1. Rb2NiSe3 [C2/m], N_Se defect: ML-HSE06 (remark: further charges may be stable) transition level above valence band (0/-1) 1.48 eV
2. tungsten difluoride dioxide (WO2F2) [Pmc2_1], F_i defect: ML-r2SCAN+rVV10 with HSE06 band edges (remark: further charges may be stable) transition level above valence band (0/-1) 2.16 eV
3. zinc hexafluorostannate (ZnSnF6) [R-3], In_Sn defect: ML-r2SCAN with HSE06 band edges (remark: further charges may be stable) transition level above valence band (0/-1) 2.32 eV
4. Fr3InGa8 [I-4m2], V_Fr defect: ML-HSE06 (remark: further charges may be stable) transition level above valence band (0/-1) 0.01 eV
5. ordered Ga0.125Al0.875N [Cm], P_N defect: ML-HSE06 (remark: further charges may be stable) transition level above valence band (0/-1) 5.25 eV
6. Pt2SnS6 [C2/m], H_i defect: ML-HSE06 (remark: further charges may be stable) transition level above valence band (0/-1) 1.75 eV
7. C16H16O5S [P-1], N_O defect: ML-r2SCAN+rVV10 with HSE06 band edges (remark: further charges may be stable) transition level above valence band (0/-1) 2.68 eV
8. HfO2 [P21/c], Lu on Hf's site: ML-PBE0 (remark: further charges may be stable) transition level above valence band (0/-1) 0.88 eV
9. Mg3SiPN5 [P2_1/c], V_N defect: ML-r2SCAN with HSE06 band edges (remark: further charges may be stable) transition level above valence band (0/-1) 3.69 eV
10. Zr2(AsO4)2(SO4) [Cc], F on O's site: ML-r2SCAN with HSE06 band edges (remark: further charges may be stable) transition level above valence band (0/-1) 3.42 eV
11. RaHfN2 [Cmce], Si_N defect: ML-HSE06 (remark: further charges may be stable) transition level above valence band (0/-1) 1.50 eV
12. gallium antimonide (GaSb) [P6_3mc], C_Sb defect: ML-HSE06 (remark: further charges may be stable) transition level above valence band (0/-1) 0.04 eV
13. Ba2B4S13 [P2_1/c], As_S defect: ML-r2SCAN with HSE06 band edges (remark: further charges may be stable) transition level above valence band (0/-1) 1.15 eV
14. ordered CuIn0.5Ga0.5S2 [I-4], Sn_In defect: ML-r2SCAN with HSE06 band edges (remark: further charges may be stable) transition level above valence band (0/-1) 1.52 eV
15. cubic GaN [Fm-3m, #225], Tm-for-Ga substitution: ML-r2SCAN with HSE06 band edges (remark: further charges may be stable; 4f levels left out) transition level above valence band (0/-1) 2.80 eV
16. monoclinic SrYF5 [C2/c, monoclinic], substitutional Mn on the Y site: ML-DD-RSH-CAM (remark: further charges may be stable) transition level above valence band (0/-1) 5.42 eV
17. LiBe4Ag7Sn4Se16 [R-3], Sb_Be defect: ML-r2SCAN with HSE06 band edges (remark: further charges may be stable) transition level above valence band (0/-1) 1.21 eV
18. In(IO3)3 [R-3], Te on I's site: ML-r2SCAN with HSE06 band edges (remark: further charges may be stable) transition level above valence band (0/-1) 3.43 eV
19. CdS2 [Pa-3], F_S defect: ML-r2SCAN with HSE06 band edges (remark: further charges may be stable) transition level above valence band (0/-1) 0.26 eV
20. ordered In0.75Ga0.25P [P-43m], C_P defect: ML-HSE06 (remark: further charges may be stable) transition level above valence band (0/-1) 0.06 eV
21. CdZnTe2 [R3m], S on Zn's site: ML-r2SCAN+rVV10 with HSE06 band edges (remark: further charges may be stable) transition level above valence band (0/-1) 1.01 eV
22. MgGeO3 [R-3], N on O's site: ML-r2SCAN with HSE06 band edges (remark: further charges may be stable) transition level above valence band (0/-1) 3.02 eV
23. V2O3(SeO4)2 [C2/c], Mo_V defect: ML-r2SCAN with HSE06 band edges (remark: further charges may be stable) transition level above valence band (0/-1) 3.53 eV
24. ThMgBe8N8 [Cmmm], N_Th defect: ML-r2SCAN with HSE06 band edges (remark: further charges may be stable) transition level above valence band (0/-1) 1.19 eV
25. ordered InAs0.25P0.75 [P-43m], Si_P defect: ML-HSE06 (remark: further charges may be stable) transition level above valence band (0/-1) 0.09 eV
26. MgSiP2 [Pna21], O on P's site: ML-r2SCAN with HSE06 band edges (remark: further charges may be stable) transition level above valence band (0/-1) 1.53 eV
27. ZnSiN2 [I-42d], As on Si's site: ML-HSE06 (remark: further charges may be stable) transition level above valence band (0/-1) 4.05 eV
28. molybdenum sulfide selenide (MoSeS) [P6_3mc], H_i defect: ML-r2SCAN+rVV10 with HSE06 band edges (remark: further charges may be stable) transition level above valence band (0/-1) 1.24 eV
29. Mg2BrCl3 [R-3m], S on Cl's site: ML-HSE06 (remark: further charges may be stable) transition level above valence band (0/-1) 2.53 eV
30. Ba4Th3O10 [Pbca], Nb_Th defect: ML-r2SCAN with HSE06 band edges (remark: further charges may be stable) transition level above valence band (0/-1) 4.52 eV
31. Te2O3F2 [P-1], Al_Te defect: ML-HSE06 (remark: further charges may be stable) transition level above valence band (0/-1) 1.08 eV
32. Al2SiSe [I-42d], Si_Se defect: ML-HSE06 (remark: further charges may be stable) transition level above valence band (0/-1) 0.44 eV